Crystal & Functional & Valence-band offset (LuPO$_4$ minus GaAs) [eV] \\
\hline
LuPO$_4$(100) deposited on GaAs(110) & ML-r²SCAN+rVV10 with HSE06 band edges & -4.1 \\